In place of calculations or measurements, all entries below give a machine-learned model's estimate of what the named method would yield. Some random noise has been added.

The value we adopt for the estimated r2SCAN film-substrate work of separation (including relaxation, with the impurity remaining on the surface where it is more stable) of the Sn(100)-on-Ta-ended TaB2(0001) (aluminium diboride structure) interface carrying a sheet density of 6.1e14 Ti atoms per cm² (remark: not checked against measurements) is 3.15 J/m2.
Note on the CuAl2/Si(001) heterointerface hosting substitutional Mg on the Si site (remark: an idealized interface): minimum segregation energy (interface minus semiconductor interior, at the most favourable site) with estimated r2SCAN is -2.5 eV.
In the estimated r2SCAN description of one Ti atom in an interstitial position in the interfacial region of ScNi2Ga/Si(001) (remark: an idealized interface), the interfacial segregation energy (energy at the preferred interface site, taking the semiconductor interior as zero) is about -1.39 eV.
Note on the vacancy-dopant cluster Sn2Mg2V in Si: overall cluster binding energy (all species neutral, positive when more stable than the fully separated parts) with estimated HSE06 is about 5.2 eV.
Property: relaxed work of separation (impurity left on the energetically preferred surface); system: the Al(001)-on-rhenium diboride-type ReB2(10-10) interface carrying 4.6 atoms of Mg per square nanometre (remark: not checked against measurements); estimated r2SCAN value: 2.1 J/m².
The estimated HSE06 result for the pair binding strength (energy by which the neutral pair lies below its separate neutral constituents) of Mg at a site normally held by Hf directly beside one Bi atom in place of a host O atom in polar orthorhombic HfO2 is about 4.7 eV.
The table lists the estimated r2SCAN+rVV10 film-substrate work of separation (including relaxation, with the impurity remaining on the surface where it is more stable) for W(110)/B-ended Mo2B(001) (CuAl2 structure) with 8.2 atoms of P per square nanometre between film and substrate (remark: this method has passed no lab check, and failed one on pairs that react) as 1.9 J/m².
Turning to the nearest-neighbour pair of a vacancy left by a missing Al atom and an interstitial O atom in rhombohedral LaAlO3, the estimated HSE06 pair dissociation energy (energy needed to split the neutral pair into isolated neutral defects) amounts to about 1.4 eV.
Entry for the Bi-on-Si substitution at the plane of contact between amorphous Zr0.9Y0.1O1.95 and Si(001) (remark: an idealized interface; a learned potential made the glass): estimated r2SCAN dopant segregation energy (positive if the dopant prefers the semiconductor interior to every interface site) = -0.9 eV.
Estimated r2SCAN | tugarinovite-type MoO2(010) covered first with O at an areal density of 8.4 nm^-2 and then with Sb(0001) (remark: not checked against measurements) | separation energy per unit area (after relaxation, impurity kept on the side that minimizes the energy) | about 0.3 J/m2
The estimated HSE06 functional places the binding energy (cost of moving the two defects far apart, all species neutral) for an extra Mo atom between lattice sites next to an extra Li atom between lattice sites in zinc-blende AlAs at about 1.00 eV.
In the case of an overlayer of Bi(0001) on MgB-ended MgB2(10-14) (aluminium diboride structure) with 8.7e14 atoms/cm² of Cl at the buried interface (remark: this method has passed no lab check, and failed one on pairs that react), the film-substrate work of separation (including relaxation, with the impurity remaining on the surface where it is more stable) from estimated r2SCAN+rVV10 is about 0.4 J/m2.
Within the estimated HSE06 approximation, the binding energy for F at an interstitial site paired with Mo on the In sublattice at nearest-neighbour distance in InGaAs2 (P-4m2) (remark: all defects neutral) takes the value about 1.25 eV.
Property: best-site segregation energy (interface minus semiconductor interior); system: the Sc_i defect at the interface that Si(110) forms with HfOs (remark: an idealized interface); estimated r2SCAN value: -2.0 eV.
For the pair binding strength (energy by which the neutral pair lies below its separate neutral constituents) for the nearest-neighbour configuration of Ca substituting for Ge and the Sr-on-Ge substitution in GeO2 (P3121), the estimated HSE06 value is 2.3 eV.
